Machine-learning estimates for materials that may not exist (not calculations)

| crystal | symmetry | theory | result |
|---|---|---|---|
| tetragonal strontium zirconium titanium oxide Sr2ZrTiO6 | P4mm | ML-r2SCAN0 | electronic permittivity 4.09 |
| 1:2 ordered perovskite Ba3MgTa2O9 | - | ML-r2SCAN | electronic permittivity by r2SCAN 4.23 |
| Na2W2O7 | Cmce | ML-HSE06 | electronic permittivity 2.99 |
| tetragonal barium chromium molybdenum sulfide Ba4CrMo3S16 | I41/a | ML-r2SCAN | electronic permittivity by r2SCAN 7.49 |